These calculated values have been blurred a little, so none is exact

Si, sulfur–vacancy complex ($\mathrm{S_{Si}}$–$\mathrm{v_{Si}}$)
functional: approximate HSE06
association energy (neutral defects, energy released on pairing): 2.68 eV

ZnSe (F-43m), Ni migration by the interstitial mechanism, zinc-blende, charge 0
functional: approximate r2SCAN
ΔE$_m$ for 3D migration: 0.38 eV

SiC (F-43m), Ge migration by the vacancy mechanism, 3C, on Si's site, paired with a vacancy of Si, charge -1, unpaired electrons: 3
functional: approximate HSE06
remark: If the spin changes on the way, to 1 unpaired electrons, the barrier in r2SCAN could be as low as 3.52 eV; If the spin changes on the way, to 1 unpaired electrons, the barrier in HSE06 could be as low as 3.47 eV
ΔE$_m$ for 3D migration: 3.76 eV

GaN (P63mc), B migration by the vacancy mechanism, wurtzite, on Ga's site, paired with a vacancy of Ga, charge -3
functional: approximate HSE06
ΔE$_m$ for 3D migration: 2.36 eV

zinc-blende GaAs (F-43m), C on As's site next to C on As's site
functional: approximate HSE06
association energy (Fermi level at the conduction band minimum, energy released on pairing): -0.44 eV

Al$_2$O$_3$ (R$\bar{3}$c), manganese interstitial migration, corundum, q = +1
functional: approximate r2SCAN
remark: At the highest saddle the closed shell isn't the lowest electronic state; If the spin changes on the way, to 4 unpaired electrons, the barrier in r2SCAN could be as low as 2.69 eV; If the spin changes on the way, to 4 unpaired electrons, the barrier in HSE06 could be as low as 2.47 eV; If the spin changes on the way, to 2 unpaired electrons, the barrier in r2SCAN in the smaller cell could be as low as 3.43 eV
E$_m$ in the (0 0 1) plane: 4.22 eV

AlN, calcium–scandium complex ($\mathrm{Ca_{Al}}$–$\mathrm{Sc_{Al}}$)
functional: approximate HSE06
donor level (+/0) above E$_v$: 0.79 eV

h-BN, beryllium–vacancy complex ($\mathrm{Be_{B}}$–$\mathrm{v_{B}}$)
functional: approximate HSE06
remark: Be_B–v_B can rearrange into a lower defect; v_B can rearrange into a lower defect
association energy ($\mathrm{Be_{B}}$[-] + $\mathrm{v_{B}}$[-] → ($\mathrm{Be_{B}}$-$\mathrm{v_{B}}$)[2-], energy released on pairing): -0.1 eV